Surrogate-model predictions

surrogate HSE06 run on ZrO2, S interstitial with charge -2, tetragonal finished: migration barrier = 1.18 eV
surrogate HSE06 run on HfZrO4 (Pc), migration of interstitial Fe, ordered ferroelectric, charge 0 finished: diffusion barrier = 1.5 eV
ML-r2SCAN run on ZnO (P63mc), interstitial Ti diffusion, wurtzite, charge +4 finished: migration barrier = 1.46 eV
ML-estimated r2SCAN run on W, vacancy-assisted Re on W sites (with V_W), bcc finished: hopping barrier for long-range diffusion = 2.04 eV